Neural-network predictions for materials that may not exist (not calculations):

We ran ML-r²SCAN on a-In$_{0.45}$Ge$_{0.41}$Si$_{0.14}$O$_{1.775}$ (remark: a learned potential made the glass) and found that its dielectric constant κ (static) is 10.7.

We ran ML-r²SCAN on a-Al$_{0.43}$Si$_{0.33}$Ba$_{0.24}$O$_{1.545}$ (remark: a learned potential made the glass) and found that its dielectric constant κ (static) is 8.3.

When a-Zr$_{0.18}$Si$_{0.78}$O$_{0.04}$ (density 2.610 g/cm³) is calculated with ML-r²SCAN (remark: a learned potential made the glass), the dielectric constant κ (static) is 20.1.

When a-Zr$_{0.52}$Te$_{0.48}$O$_{2}$ is calculated with ML-r²SCAN (remark: a learned potential made the glass), the dielectric constant κ (static) is 18.8.

When a-Sn$_{0.63}$Zn$_{0.21}$Si$_{0.16}$O$_{1.79}$ is calculated with ML-r²SCAN (remark: a learned potential made the glass), the dielectric constant κ (static) is 12.8.

When a-Nb$_{0.71}$Pb$_{0.29}$O$_{2.065}$ is calculated with ML-r²SCAN (remark: a learned potential made the glass), the dielectric constant κ (static) is 24.1.

We ran ML-r²SCAN on amorphous Si56Y40B4 oxide (remark: a learned potential made the glass) and found that its dielectric constant κ (static) is 9.2.

We ran ML-r²SCAN on a-Al$_{0.62}$Zr$_{0.27}$Ti$_{0.11}$O$_{1.69}$ (remark: a learned potential made the glass) and found that its dielectric constant κ (static) is 14.2.

When a-Ge$_{0.35}$Sb$_{0.2}$Te$_{0.45}$ is calculated with ML-r²SCAN (remark: a learned potential made the glass), the dielectric constant κ (static) is 39.3.

When a-Ti$_{0.63}$Ta$_{0.37}$O$_{2.185}$ is calculated with ML-r²SCAN (remark: a learned potential made the glass), the dielectric constant κ (static) is 25.6.

When a-Sn$_{0.71}$Ga$_{0.22}$Ta$_{0.07}$O$_{1.925}$ is calculated with ML-r²SCAN (remark: a learned potential made the glass), the dielectric constant κ (static) is 14.4.

When a-Si$_{0.35}$Te$_{0.18}$Se$_{0.47}$ is calculated with ML-r²SCAN (remark: a learned potential made the glass), the dielectric constant κ (static) is 6.86.

When a-Si$_{0.72}$Na$_{0.28}$O$_{1.58}$ is calculated with ML-r²SCAN (remark: a learned potential made the glass), the dielectric constant κ (static) is 5.14.

We ran ML-r²SCAN on a-Ga$_{0.71}$Mg$_{0.15}$W$_{0.14}$O$_{1.635}$ (remark: a learned potential made the glass) and found that its dielectric constant κ (static) is 11.0.

We ran ML-r²SCAN on a-Si$_{0.07}$C$_{0.4}$O$_{0.1}$H$_{0.43}$ (density 1.902 g/cm³) (remark: a learned potential made the glass) and found that its dielectric constant κ (static) is 4.68.

We ran ML-r²SCAN on a-P$_{0.82}$Zn$_{0.18}$O$_{2.23}$ (remark: a learned potential made the glass) and found that its dielectric constant κ (static) is 5.48.

We ran ML-r²SCAN on amorphous La55W23Ge22 oxide (remark: a learned potential made the glass) and found that its dielectric constant κ (static) is 17.1.

We ran ML-r²SCAN on a-Nb$_{0.55}$Ti$_{0.36}$Y$_{0.09}$O$_{2.23}$ (remark: a learned potential made the glass) and found that its dielectric constant κ (static) is 26.3.

We ran ML-r²SCAN on a-Ge$_{0.37}$Sb$_{0.24}$Te$_{0.39}$ (remark: a learned potential made the glass) and found that its dielectric constant κ (static) is 36.2.

When a-Al$_{0.35}$Pb$_{0.3}$Ge$_{0.23}$Zr$_{0.12}$O$_{1.525}$ is calculated with ML-r²SCAN (remark: a learned potential made the glass), the dielectric constant κ (static) is 13.2.

We ran ML-r²SCAN on a-HfYZrO$_{x}$N$_{y}$ (Hf:Y:Zr = 65:21:14, O:N = 53:47) (remark: a learned potential made the glass) and found that its dielectric constant κ (static) is 24.2.

When a-Hf$_{0.6}$La$_{0.31}$Ba$_{0.09}$O$_{1.755}$ is calculated with ML-r²SCAN (remark: a learned potential made the glass), the dielectric constant κ (static) is 19.9.

When amorphous Ge67Nb33 oxide is calculated with ML-r²SCAN (remark: a learned potential made the glass), the dielectric constant κ (static) is 9.0.

When amorphous Hf72Co28 oxide is calculated with ML-r²SCAN (remark: a learned potential made the glass), the dielectric constant κ (static) is 18.5.